Properties predicted by machine learning for real and hypothetical materials (not calculations).

ML-r²SCAN+rVV10 run on amorphous Si81In12Ge5Ga2 oxide (remark: a learned potential made the glass) finished: formation energy E_f = -2.73 eV/atom
ML-r²SCAN+rVV10 run on amorphous Al27Te40S33 (remark: a learned potential made the glass) finished: formation energy E_f = -0.57 eV/atom
ML-r²SCAN+rVV10 run on amorphous Ge47Sb25S28 (remark: a learned potential made the glass) finished: formation energy E_f = -0.01 eV/atom
ML-r²SCAN+rVV10 run on amorphous Hf0.36Al0.31Y0.21B0.12O1.51N0.114 (remark: a learned potential made the glass) finished: formation energy E_f = -3.34 eV/atom
ML-r²SCAN+rVV10 run on amorphous 34.9Al2O3·34.2ZrO2·28.8SiO2·2.1Ta2O5 (remark: a learned potential made the glass) finished: formation energy E_f = -3.25 eV/atom
ML-r²SCAN+rVV10 run on amorphous Ca41Si38Al21 oxide (remark: a learned potential made the glass) finished: formation energy E_f = -3.23 eV/atom
ML-r²SCAN+rVV10 run on amorphous 64.8SiO2·25.3CaO·9.9B2O3 (remark: a learned potential made the glass) finished: formation energy E_f = -2.99 eV/atom
ML-r2SCAN run on amorphous Zr61Nb39 (remark: a learned potential made the glass) finished: formation energy E_f = 0.16 eV/atom
ML-r²SCAN+rVV10 run on amorphous Nb0.66W0.34O1.068N1.068 (remark: a learned potential made the glass) finished: formation energy E_f = -1.77 eV/atom
ML-r²SCAN+rVV10 run on amorphous Sb3Se23Te74 (remark: a learned potential made the glass) finished: formation energy E_f = 0.11 eV/atom
ML-r²SCAN+rVV10 run on amorphous 91.3TiO2·8.7Al2O3 (remark: a learned potential made the glass) finished: formation energy E_f = -3.28 eV/atom
ML-r²SCAN+rVV10 run on amorphous Si53W47 oxide (remark: a learned potential made the glass) finished: formation energy E_f = -2.52 eV/atom
ML-r²SCAN+rVV10 run on amorphous 58.8SnO2·28.2GeO2·13In2O3 (remark: a learned potential made the glass) finished: formation energy E_f = -1.74 eV/atom
ML-r²SCAN+rVV10 run on amorphous 76.5SnO2·21.4PbO·2In2O3 (remark: a learned potential made the glass) finished: formation energy E_f = -1.71 eV/atom
ML-r²SCAN+rVV10 run on amorphous Ge16As12Te36Se36 (remark: a learned potential made the glass) finished: formation energy E_f = -0.03 eV/atom
ML-r2SCAN run on Fe68Nb8Si13P11 glass (remark: a learned potential made the glass) finished: formation energy E_f = -0.14 eV/atom